Rough figures, taken from calculations and perturbed at random.

Next is Sb for Si in plane 5 (site 2, with 3 Ge and 1 Si as neighbours) at a contact of amorphous Ni0.50(Si,Ge)0.50 on Si0.5Ge0.5, sample 4, where approximate r2SCAN (VASP, relaxed, k points: 4, spin orbit: False) puts the segregation energy from the bulk at -0.53 eV.
The approximate r2SCAN functional places the segregation energy (from the interior of Ge) for Mg in place of Ge or Si at the interface of Ge on Si(111) (1.95×10¹⁴ per cm²) at about -0.04 eV.
For B for Si in plane 1 (site 3, with 4 Ti and 2 Si as neighbours) at a contact of amorphous Ti0.50Si0.50 on Si, sample 14, the approximate r2SCAN (VASP, relaxed, force limit: 0.01) shift of the electron barrier is about 0.08 eV.
For F_{i} diffusion in monoclinic hafnium dioxide (P21/c, no. 14, q = -1), the migration barrier (within the (1 0 0) plane) expected from approximate r2SCAN is 1.2 eV.
